Formula & Space group & Method & Remark & Result \\
\hline
C8H10N4O2 & P21/c & ML-r²SCAN+rVV10 & - & effective mass of electrons 4.3 m_e \\
C8H8ClNO2 & P21 & ML-r²SCAN+rVV10 & - & formation enthalpy -0.25 eV/atom \\
Al$_2$O$_3$–SiO$_2$–Y$_2$O$_3$–La$_2$O$_3$ glass (28.5 mol% Al$_2$O$_3$, 54 mol% SiO$_2$, 13.9 mol% Y$_2$O$_3$, 3.6 mol% La$_2$O$_3$) & - & ML-r²SCAN & a learned potential made the glass & static relative permittivity ε$_r$ 9.0 \\
SrFeSbO$_6$ & C2 & ML-r²SCAN and HSE06 & - & ε$_s$ 12.7 \\